Machine-learning estimates, not calculations

monoclinic ZrO2 (P2_1/c, no. 14), Mn_Zr–Vac_O pair / surrogate HSE06 / binding energy (positive if they attract) (Mn_Zr(-2) + v_O(+1) → Mn_Zr–v_O(-1)): 1.03 eV
monoclinic HfZrO4 (Pc, no. 7), Ti_Zr–W_Zr pair, atomically ordered alloy / ML-estimated HSE06 (remark: shallow levels aren't counted) / transition level above valence band (+3/+2): 0.31 eV
4H-SiC, migration of the Mg_Si–Vac_Si pair, -4 charge state / ML-predicted r²SCAN / migration barrier: 3.57 eV
zinc-blende ZnTe, zirconium hopping between interstitial positions, neutral / estimated HSE06 / migration barrier: 1.42 eV
θ-Al2O3 (C2/m, no. 12), Cd_Al–F_i pair / estimated HSE06 (remark: shallow levels aren't counted) / transition level above valence band (+1/0): 0.24 eV
Sc2O3 (Ia-3), Sr migration by the vacancy mechanism, bixbyite, on Sc's site, paired with a vacancy of Sc, charge -4 / estimated r²SCAN / migration barrier: 2.72 eV
HfSiO4 (I41/amd), Mo on Hf's site next to interstitial Cl / ML-predicted HSE06 (remark: shallow levels aren't counted) / transition level above valence band (-2/-3): 6.65 eV
diamond cubic Si (Fd-3m), Fe on Si's site next to interstitial Li / ML-HSE06 / binding energy (positive if they attract) (between neutral defects): 0.29 eV
cubic diamond (C), Fe_C–S_C pair / surrogate HSE06 / binding energy (positive if they attract) (Fe_C(-1) + S_C(-1) → Fe_C–S_C(-2)): 2.69 eV
monoclinic Ga2O3, Al_Ga–Na_Ga pair / ML-predicted HSE06 / binding energy (positive if they attract) (Al_Ga(0) + Na_Ga(-2) → Al_Ga–Na_Ga(-2)): 0.03 eV
MgO (Fm-3m), Hf on Mg's site next to interstitial K / surrogate HSE06 / binding energy (positive if they attract) (Hf_Mg(+2) + K_i(+1) → Hf_Mg–K_i(+3)): -0.81 eV
orthorhombic HfO2 (Pca2_1, no. 29), Fe_Hf–Si_Hf pair / estimated HSE06 (remark: shallow levels aren't counted) / transition level above valence band (+1/0): 0.98 eV